Surrogate-model predictions for possibly hypothetical materials (not simulated directly).

compound; space group; case; method; remark; result
amorphous Al51As49 oxynitride with 26% N; -; -; ML-DFT (r2SCAN); a learned potential made the glass; estimated energy gap including band tails 2.82 eV
amorphous Ba0.7Mg0.3O1 on monolayer WS2; -; -; ML-r2SCAN with hybrid band edges; "a learned potential made the glass; this method failed a lab check"; electron tunneling barrier 2.91 eV
cubic aluminum phosphide (110) with a layered perovskite Ca₃Ti₂O₇(110) overlayer; -; -; ML-r2SCAN+rVV10; this method failed a lab check; interfacial work of separation 1.68 J m⁻²
amorphous Ti92Al8 oxide; -; -; ML-r2SCAN with HSE06's shift; "a learned potential made the glass; this method failed a lab check"; estimated Tauc band gap 4.01 eV
Ni2FeSbO6; R3; at 300 K; ML-r2SCAN+U; -; κL (isotopically pure) 14.0 W/m-K
Pt₅Ga₃ deposited on silicon(001), with segregated Ti; -; -; ML-r2SCAN with HSE06 band edges; this method failed a lab check; electron injection barrier 0.60 eV
LaPaO₄; C2/c, No. 15; -; ML-hybrid DFT (HSE06); -; high-frequency dielectric constant 4.48
Sb(BF₄)F₄; P2₁/c, No. 14; -; ML-r2SCAN+rVV10; -; modulus of rigidity (G) 8.2 GPa
RhIr₃Sb₄Se₄; R3, No. 146; 300 K; ML-DFT (r2SCAN); -; κL (isotopically pure) 12.3 W/m-K
ruthenium aluminide (110)–scandium disilicate (110) interface; -; -; ML-r2SCAN+rVV10 with HSE06 band edges; -; electron injection barrier 1.99 eV
(100)-oriented LaSc₂GaN₄ surface; I4̄2m, No. 121; -; ML-DFT (r2SCAN); -; ionisation energy 3.81 eV
MnSbS₂Cl; Pnma, No. 62; -; ML-r2SCAN+rVV10; -; bulk modulus K 45.0 GPa
amorphous As42Y39Sc19 oxide; -; -; ML-DFT (r2SCAN); a learned potential made the glass; formation energy E_f -2.96 eV/atom
rhenium trioxide deposited on germanium(110); -; -; ML-DFT (r2SCAN); -; interfacial energy γ -0.82 J m⁻²
monolayer PdSe2 on Pd(110); -; -; ML-r2SCAN+rVV10 with HSE06 band edges; this method failed a lab check; electron injection barrier 1.05 eV
Sr3Al3In9P2S18; P4bm; -; ML-hybrid DFT (HSE06); -; estimated electronic band gap 2.47 eV
I-4 BPO4(100) on P3121 Te(10-10); -; -; ML-r2SCAN+rVV10; this method failed a lab check; interfacial work of separation 0.16 J m⁻²
MgBe₄Zn₂C₂N₂; P4̄m2, No. 115; -; ML-DFT (r2SCAN); -; bulk modulus K 175 GPa
MgIn₂Te₄ (magnesium indium telluride); P4̄2m, No. 111; (110)-oriented surface; ML-DFT (r2SCAN); -; ionisation energy 5.68 eV
Sc6FeCo; I4/mmm; (312) surface; ML-RPBE; -; N adsorption energy (RPBE) -2.97 eV
amorphous Sn44Al20In19Zn17 oxide; -; -; ML-r2SCAN+rVV10; a learned potential made the glass; gravimetric density 5.99 g/cm^3
amorphous Si8Te4Se88; -; -; an ML model of a learned potential; -; specific mass 3.93 g/cm^3
amorphous Ca₆₆La₁₉Ti₁₅; -; -; ML-DFT (r2SCAN); a learned potential made the glass; gravimetric density 2.55 g/cm^3
amorphous Ge₄₀As₇Te₃₂Se₂₁; -; -; ML-r2SCAN+D3; a learned potential made the glass; formation energy E_f 0.00 eV/atom
crystalline NbW/a-Al₂O₃; -; -; ML-DFT (r2SCAN); a learned potential made the glass; unrelaxed work of separation 2.86 J m⁻²
amorphous In₂₀Ag₈As₂₅Se₄₇; -; -; ML-r2SCAN+rVV10; a learned potential made the glass; E-modulus 30.3 GPa
AcCoMnO₅; Pbam, No. 55; -; ML-r2SCAN+U; -; modulus of rigidity (G) 74 GPa
Lu₂Al; I4/mmm, No. 139; -; ML-r2SCAN+rVV10; -; ΔHf -0.28 eV/atom
Pb₂In₂O₇; Fd3̄m, No. 227; -; ML-DFT (r2SCAN); -; mean κ_lat at 300 K with no phonon–isotope scattering (r2SCAN phonon BTE) 3.03 W/m-K
Ta₂O₅ (tantalum(V) oxide); Pmmn, No. 59; -; ML-r2SCAN and r2SCAN+rVV10; -; high-frequency dielectric constant 4.71
AuPSe; P1; -; ML-r2SCAN+rVV10; -; modulus of rigidity (G) 19.5 GPa
CaNi₂In₅; Fmmm, No. 69; -; ML-DFT (r2SCAN); -; ΔHf -0.27 eV/atom